Machine-learning estimates, not calculations

When the Cl_C-Li_i complex in 4H-SiC is calculated with ML-estimated HSE06, the binding energy associated with Cl_C(-1) + Li_i(+1) + e⁻ → Cl_C–Li_i(-1) is 1.49 eV. We ran ML-HSE06 on the first-neighbour pair formed by an extra K atom between lattice sites and a single Cr interstitial in diamond cubic Si (Fd-3m) and found that its E_B (neutral) is 0.31 eV. When Cu on Ga's site next to Se on As's site in CuAu-I ordered InGaAs2 (an ordered alloy) is calculated with surrogate HSE06 (remark: shallow levels aren't counted), the 0/-1 charge-state transition energy above the VBM is 0.05 eV. When the Zr_Si substitutional defect with Ga at a site normally held by N as its nearest neighbour in β-Si3N4 is calculated with surrogate HSE06 (remark: shallow levels aren't counted), the thermodynamic 0/-1 level above the valence band is 3.82 eV. When P substituting for Al next to an extra, interstitial H atom in zinc-blende AlAs is calculated with ML-estimated HSE06, the charge-neutral pair binding energy is 1.83 eV. We ran surrogate HSE06 on Sc substituting for Mg beside a Ga_O substitution in B1 MgO (remark: shallow levels aren't counted) and found that its depth of the +1/0 level below the CBM is 3.4 eV. We ran ML-predicted HSE06 on the first-neighbour pair formed by the Sb_Ga substitutional defect and O on the N sublattice in wurtzite GaN (remark: shallow levels aren't counted) and found that its ε(+3/+2) − E_V is 2.11 eV. We ran ML-estimated HSE06 on the Sn_Al-Ta_Al complex in wurtzite AlN (remark: shallow levels aren't counted) and found that its thermodynamic -1/-2 level above the valence band is 5.58 eV. We ran ML-estimated HSE06 on beryllium substituting for indium next to iron substituting for gallium in InGaZnO4 (P2/m) (an ordered alloy) (remark: shallow levels aren't counted) and found that its position of the +2/+1 level above the VBM is 0.08 eV. We ran ML-HSE06 on one F atom in an interstitial position next to the Ni interstitial in monoclinic ZrO2 (remark: shallow levels aren't counted) and found that its E(+2/+1) − E_VBM is 1.1 eV. When the I_As–V_As complex [-1] in GaAs (F-43m) (zinc-blende) is calculated with estimated HSE06, the energy barrier for diffusion (excluding formation) is 3.05 eV. When Ru_i with charge +2 in Si2N2O (orthorhombic) is calculated with ML-predicted r2SCAN, the kinetic barrier to long-range diffusion is 0.78 eV. We ran ML-estimated DFT (r2SCAN) on vanadium interstitial migration in lanthanum oxide (La2O3) (P-3m1) (hexagonal, 1+ charge state) and found that its migration barrier is 1.27 eV. When Be occupying one Zr site next to W occupying one Zr site in HfZrO4 (Pc) (an ordered alloy) is calculated with ML-predicted HSE06 (remark: shallow levels aren't counted), the ε(-5/-6) − E_V is 5.58 eV. When mobile interstitial C, q = -2 in CdTe (zinc-blende) is calculated with surrogate r2SCAN, the migration barrier is 0.86 eV. We ran ML-predicted HSE06 on a complex of barium in place of one aluminum atom and phosphorus on the aluminum site in α-Al2O3 (R-3c) and found that its binding energy evaluated at the conduction band's bottom is -0.45 eV. We ran estimated HSE06 on the Be_Hf-Fe_Hf complex in monoclinic HfO2 (remark: shallow levels aren't counted) and found that its 0/-1 charge-state transition energy above the VBM is 1.24 eV. When an extra H atom between lattice sites next to a single Cr interstitial in cubic diamond (C) is calculated with ML-predicted HSE06, the neutral complex dissociation energy is 3.53 eV. When a nearest-neighbor pair of S substituting for N and a Mo_B substitution in cubic BN is calculated with ML-estimated HSE06, the binding energy evaluated at the valence band's top is -2.34 eV. We ran surrogate HSE06 on one P atom in place of a host Mo atom immediately neighbouring interstitial N in 2H-MoS2 (P63/mmc) and found that its charge-conserving binding energy for P_Mo(-1) + N_i(0) → P_Mo–N_i(-1) is 0.73 eV. When Cu on the Ge sublattice and Cd occupying one Ge site on neighbouring sites in rutile GeO2 (P42/mnm) is calculated with ML-HSE06, the energy released by the reaction Cd_Ge(+1) + Cu_Ge(0) → Cd_Ge–Cu_Ge(+1) is 0.89 eV. When a complex of Ga on the Ge sublattice and the Na-on-Ge substitution at nearest-neighbour separation in germanium is calculated with surrogate HSE06 (remark: shallow levels aren't counted), the depth of the 0/-2 level below the CBM is 0.43 eV. When one In atom in place of a host Ga atom adjacent to one F atom in an interstitial position in beta-Ga2O3 (C2/m) is calculated with estimated HSE06, the binding energy (positive if they attract) (Fermi level at mid-gap) is 0.25 eV. When the first-neighbour pair formed by a single Li interstitial and an interstitial F atom in α-quartz SiO2 is calculated with surrogate HSE06, the binding energy (positive if they attract) (F_i(0) + Li_i(+1) → F_i–Li_i(+1)) is 0.21 eV.